Machine-learning estimates, not calculations

At the estimated HSE level, a Si vacancy adjacent to an I atom occupying an O lattice site in sinoite (disilicon dinitride oxide) (remark: shallow levels aren't counted) shows a (0/-) defect level above the top of the valence band of 3.04 eV.
According to surrogate HSE, the B–vacancy pair in cubic diamond (carbon) (remark: shallow levels aren't counted) has a (2-/3-) defect level above the top of the valence band of 4.78 eV.